ML-r2SCAN+rVV10 predicts that C18H26NiN4O4S2 [P-1] has an estimated band gap of 2.04 eV.
ML-r2SCAN gives Cs3Tl2PuO6 [C2/m] an estimated band gap of 1.56 eV.
ML-r2SCAN predicts that K<sub>5</sub>Al<sub>5</sub>Te<sub>3</sub>Se<sub>3</sub>S<sub>2</sub>O<sub>2</sub> [P1, triclinic] has an estimated band gap of 3.19 eV.
ML-r2SCAN+rVV10 gives ordered K<sub>0.375</sub>Rb<sub>0.5</sub>Na<sub>0.125</sub>CdSb [P2<sub>1</sub>/m, monoclinic] an estimated band gap of 0.37 eV.
ML-r2SCAN+U gives BaCo(AsO<sub>4</sub>)<sub>2</sub> [R-3, rhombohedral] an estimated band gap of 1.73 eV.
ML-r2SCAN gives Ba3O2(PO4) [P-1] an estimated band gap of 1.60 eV.
ML-r2SCAN gives Y<sub>2</sub>TiAu<sub>3</sub> [P-3m1, trigonal] an estimated band gap of 0.00 eV.
ML-r2SCAN predicts that Yb<sub>3</sub>Ga<sub>4</sub>CoO<sub>12</sub> [Cmce, orthorhombic] has an estimated band gap of 0.52 eV.